{"compound": "AgBiSr₂S₄", "space_group": "P2/m", "method": "ML-DFT (r2SCAN)", "Debye temp. [K]": 260}
{"compound": "LiBe₂Si₂HO₇", "space_group": "Fmm2", "method": "ML-DFT (r2SCAN)", "Debye temp. [K]": 754}
{"compound": "Y₃IrMg₂Ga₃", "space_group": "P6̄2m", "method": "ML-DFT (r2SCAN)", "Debye temp. [K]": 318}
{"compound": "CsSc₃Te₄", "space_group": "R3̄m", "method": "ML-r²SCAN+rVV10", "Debye temp. [K]": 232}
{"compound": "Cs3Zr12TlTe12", "space_group": "Immm", "method": "ML-DFT (r2SCAN)", "Debye temp. [K]": 206}
{"compound": "Mg₂NbMoO₆", "space_group": "P2₁/c", "method": "ML-r²SCAN+U", "Debye temp. [K]": 626}
{"compound": "CaPdGeN", "space_group": "P4/nmm", "method": "ML-DFT (r2SCAN)", "Debye temp. [K]": 372}
{"compound": "Ca6VAl2", "space_group": "P-62m", "method": "ML-DFT (r2SCAN)", "Debye temp. [K]": 314}
{"compound": "NdIrGe", "space_group": "I4₁md", "method": "ML-DFT (r2SCAN)", "Debye temp. [K]": 206}
{"compound": "GdAt₃", "space_group": "R3̄", "method": "ML-DFT (r2SCAN)", "Debye temp. [K]": 102}
{"compound": "SrCaMo₂Rh₂", "space_group": "I4/m", "method": "ML-DFT (r2SCAN)", "Debye temp. [K]": 264}
{"compound": "Zr₂HfPdAg₂Ga₂", "space_group": "P4̄m2", "method": "ML-DFT (r2SCAN)", "Debye temp. [K]": 211}